Values estimated by a neural network for possibly hypothetical materials:

With ML-HSE06 + SOC, we obtain for the In0.5Al0.5As0.5625P0.4375/In0.6875Al0.3125As0.4375Sb0.5625 interface, strained to InAs (001) (remark: this method failed a lab check) a valence band offset (In0.5Al0.5As0.5625P0.4375 relative to In0.6875Al0.3125As0.4375Sb0.5625) of -0.55 eV.
Calculations on InP/In0.0625Al0.625Ga0.3125Sb on InP(001) with ML-HSE06 + SOC (remark: this method failed a lab check) yield a valence band offset (InP relative to In0.0625Al0.625Ga0.3125Sb) of -1.08 eV.
With ML-HSE06 + SOC, we obtain for the ZnTe/Hg0.3125Mg0.6875Se0.1875Te0.8125 interface, strained to GaSb (001) (remark: this method failed a lab check) a valence band offset (ZnTe relative to Hg0.3125Mg0.6875Se0.1875Te0.8125) of 0.26 eV.
With ML-HSE06 + SOC, we obtain for the GaP/Al0.25Ga0.75As0.25Sb0.75 interface, strained to GaAs (001) (remark: this method failed a lab check) a valence band offset (GaP relative to Al0.25Ga0.75As0.25Sb0.75) of -1.07 eV.
Calculations on the In0.25Al0.75N/Al0.3125Ga0.6875N interface, strained to Al0.25Ga0.75N (0001) with ML-HSE06 + SOC (remark: this method failed a lab check) yield a valence band offset (In0.25Al0.75N relative to Al0.3125Ga0.6875N) of 0.07 eV.
With ML-HSE06 + SOC, we obtain for the In0.6875Al0.3125P/Zn0.8125Cd0.1875Se interface, strained to GaAs (001) (remark: this method failed a lab check) a valence band offset (In0.6875Al0.3125P relative to Zn0.8125Cd0.1875Se) of 0.27 eV.
With ML-HSE06 + SOC, we obtain for the Si0.15625Ge0.84375/AlP interface, strained to Ge (110) (remark: this method failed a lab check) a valence band offset (Si0.15625Ge0.84375 relative to AlP) of 1.48 eV.
Calculations on Zn0.4375Mg0.5625S0.0625Se0.9375/GaAs on Ge(110) with ML-HSE06 + SOC (remark: this method failed a lab check) yield a valence band offset (Zn0.4375Mg0.5625S0.0625Se0.9375 relative to GaAs) of -1.46 eV.
With ML-HSE06 + SOC, we obtain for Al0.5Ga0.5As/In0.25Al0.75P on GaP(001) (remark: this method failed a lab check) a valence band offset (Al0.5Ga0.5As relative to In0.25Al0.75P) of 0.75 eV.
With ML-HSE06 + SOC, we obtain for the Si0.59375Ge0.40625/Ge interface, strained to GaAs (110) (remark: this method failed a lab check) a valence band offset (Si0.59375Ge0.40625 relative to Ge) of -0.38 eV.
With ML-HSE06 + SOC, we obtain for the GaAs/Al0.125Ga0.875As interface, strained to Ge (110) (remark: this method failed a lab check) a valence band offset (GaAs relative to Al0.125Ga0.875As) of 0.07 eV.
With ML-HSE06 + SOC, we obtain for the InAs/Hg0.125Cd0.875S0.9375Se0.0625 interface, strained to InP (110) (remark: this method failed a lab check) a valence band offset (InAs relative to Hg0.125Cd0.875S0.9375Se0.0625) of 1.37 eV.
With ML-HSE06 + SOC, we obtain for the In0.3125Ga0.6875Sb/AlSb interface, strained to Zn0.125Cd0.875Se (001) (remark: this method failed a lab check) a valence band offset (In0.3125Ga0.6875Sb relative to AlSb) of 0.55 eV.
Calculations on the GaAs0.5P0.5/In0.25Ga0.75As0.625P0.375 interface, strained to GaAs (001) with ML-HSE06 + SOC (remark: this method failed a lab check) yield a valence band offset (GaAs0.5P0.5 relative to In0.25Ga0.75As0.625P0.375) of -0.04 eV.
Calculations on the Al0.25Ga0.75As/InAs interface, strained to GaAs (001) with ML-HSE06 + SOC (remark: this method failed a lab check) yield a valence band offset (Al0.25Ga0.75As relative to InAs) of -0.48 eV.
With ML-HSE06 + SOC, we obtain for Si0.0625Ge0.9375/Si0.5Ge0.5 on Si0.34375Ge0.65625(001) (remark: this method failed a lab check) a valence band offset (Si0.0625Ge0.9375 relative to Si0.5Ge0.5) of 0.40 eV.
Calculations on the In0.5625Ga0.4375As/AlSb interface, strained to GaAs (110) with ML-HSE06 + SOC (remark: this method failed a lab check) yield a valence band offset (In0.5625Ga0.4375As relative to AlSb) of -0.51 eV.
Calculations on the InAs0.125P0.875/In0.875Ga0.125As0.3125P0.6875 interface, strained to GaSb (001) with ML-HSE06 + SOC (remark: this method failed a lab check) yield a valence band offset (InAs0.125P0.875 relative to In0.875Ga0.125As0.3125P0.6875) of -0.10 eV.
With ML-HSE06 + SOC, we obtain for the In0.0625Al0.9375As/In0.375Ga0.625P interface, strained to GaAs0.25P0.75 (110) (remark: this method failed a lab check) a valence band offset (In0.0625Al0.9375As relative to In0.375Ga0.625P) of 0.05 eV.
Calculations on the ZnS0.5625Te0.4375/Al0.375Ga0.625P interface, strained to Ge (110) with ML-HSE06 + SOC (remark: this method failed a lab check) yield a valence band offset (ZnS0.5625Te0.4375 relative to Al0.375Ga0.625P) of -0.03 eV.
With ML-HSE06 + SOC, we obtain for Al0.0625Ga0.9375As/In0.375Ga0.625As on GaAs(001) (remark: this method failed a lab check) a valence band offset (Al0.0625Ga0.9375As relative to In0.375Ga0.625As) of -0.19 eV.
With ML-HSE06 + SOC, we obtain for the Zn0.125Cd0.625Mg0.25Te/Hg0.4375Mg0.5625Te interface, strained to CdTe (001) (remark: this method failed a lab check) a valence band offset (Zn0.125Cd0.625Mg0.25Te relative to Hg0.4375Mg0.5625Te) of -0.01 eV.
With ML-HSE06 + SOC, we obtain for Cd0.625Mg0.375S0.5625Te0.4375/In0.3125Ga0.6875Sb on CdS0.5625Se0.4375(001) (remark: this method failed a lab check) a valence band offset (Cd0.625Mg0.375S0.5625Te0.4375 relative to In0.3125Ga0.6875Sb) of -1.48 eV.
Calculations on the Si0.5Ge0.4375Sn0.0625/Si0.59375Ge0.3125Sn0.09375 interface, strained to Si (001) with ML-HSE06 + SOC (remark: this method failed a lab check) yield a valence band offset (Si0.5Ge0.4375Sn0.0625 relative to Si0.59375Ge0.3125Sn0.09375) of 0.02 eV.
With ML-HSE06 + SOC, we obtain for the Ge0.96875Sn0.03125/In0.3125Al0.25Ga0.4375P interface, strained to InP (001) (remark: this method failed a lab check) a valence band offset (Ge0.96875Sn0.03125 relative to In0.3125Al0.25Ga0.4375P) of 0.96 eV.
With ML-HSE06 + SOC, we obtain for the In0.125Al0.875As0.6875P0.3125/GaP interface, strained to GaAs (001) (remark: this method failed a lab check) a valence band offset (In0.125Al0.875As0.6875P0.3125 relative to GaP) of -0.31 eV.
Calculations on the AlAs0.0625Sb0.9375/Hg0.4375Mg0.5625Se interface, strained to InP (001) with ML-HSE06 + SOC (remark: this method failed a lab check) yield a valence band offset (AlAs0.0625Sb0.9375 relative to Hg0.4375Mg0.5625Se) of 1.34 eV.
Calculations on the In0.4375Ga0.5625As0.25P0.75/AlAs0.6875Sb0.3125 interface, strained to InAs (001) with ML-HSE06 + SOC (remark: this method failed a lab check) yield a valence band offset (In0.4375Ga0.5625As0.25P0.75 relative to AlAs0.6875Sb0.3125) of 0.04 eV.
Calculations on the In0.1875Al0.8125As0.0625P0.9375/MgS0.375Se0.3125Te0.3125 interface, strained to InP (001) with ML-HSE06 + SOC (remark: this method failed a lab check) yield a valence band offset (In0.1875Al0.8125As0.0625P0.9375 relative to MgS0.375Se0.3125Te0.3125) of 0.51 eV.
With ML-HSE06 + SOC, we obtain for the Si0.6875Ge0.1875Sn0.125/Si0.875Ge0.03125Sn0.09375 interface, strained to Ge (110) (remark: this method failed a lab check) a valence band offset (Si0.6875Ge0.1875Sn0.125 relative to Si0.875Ge0.03125Sn0.09375) of 0.09 eV.
Calculations on Zn0.9375Mg0.0625S0.25Te0.75/Al0.3125Ga0.6875Sb on InP(001) with ML-HSE06 + SOC (remark: this method failed a lab check) yield a valence band offset (Zn0.9375Mg0.0625S0.25Te0.75 relative to Al0.3125Ga0.6875Sb) of -1.00 eV.
With ML-HSE06 + SOC, we obtain for the ZnS0.375Te0.625/In0.0625Al0.5625Ga0.375As0.4375Sb0.5625 interface, strained to In0.375Al0.625As (001) (remark: this method failed a lab check) a valence band offset (ZnS0.375Te0.625 relative to In0.0625Al0.5625Ga0.375As0.4375Sb0.5625) of -0.65 eV.